Estimates for ideal, clean interfaces

formula	theory	remark	work of separation [J/m²]
ZrSi (010) [Cmcm] on AlB2 (0001) [P6/mmm]	estimated r2SCAN+rVV10	-	3
Pm-3m NbO(100) on Fm-3m K2Te(111)	estimated r2SCAN+rVV10	this method failed a lab check: work of separation	0.5
Fm-3m Ca(100) on Immm K2PtS2(001)	estimated r2SCAN+rVV10	this method failed a lab check: work of separation	0.5
R3m NiS(11-20) on I4/mmm Ba2ZnN2(001)	estimated r2SCAN+rVV10	this method failed a lab check: work of separation	1.2
SrSb2O6 (11-20) [P-31m] on InSe (0001) [R3m]	estimated r2SCAN+rVV10	-	0.3
PtSb (10-11) [P6_3/mmc] on TaB (001) [Cmcm]	estimated r2SCAN+rVV10	-	3.7
Ir (111) [Fm-3m] on TaTe4 (100) [P4/mcc]	estimated r2SCAN+rVV10	-	1.5
CoSi (110) [P2_13] on BaF2 (110) [Fm-3m]	estimated r2SCAN+rVV10	this method failed a lab check: work of separation	0.8
CuAl2 (110) [I4/mcm] on Ru2Si (100) [Pnma]	estimated r2SCAN+rVV10	-	4.8
Pm-3m TiRe(111) on I41/a CaMoO4(112)	estimated r2SCAN+rVV10	this method failed a lab check: work of separation	2
Mo (110) on an OsO2 (101) (rutile structure) substrate	estimated r2SCAN+rVV10	this method has passed no lab check, and failed one on pairs that react	4.4
SiO2 (01-11) [P3_221] on KAuO2 (001) [Pmmm]	estimated r2SCAN+rVV10	-	0.8
In (101) on a Pd2Si (10−11) (Fe2P structure) substrate	estimated r2SCAN+rVV10	this method has passed no lab check, and failed one on pairs that react	1.9
Pm-3m Ni3Si(111) on P-3m1 PdTe2(0001)	estimated r2SCAN+rVV10	-	1.8
I4/mmm La2BiO2(101) on Pnma CaSnO3(010)	estimated r2SCAN+rVV10	this method failed a lab check: work of separation	2
Sn (100) on a C (0001) (graphite structure) substrate	estimated r2SCAN+rVV10	this method failed its lab check	0.3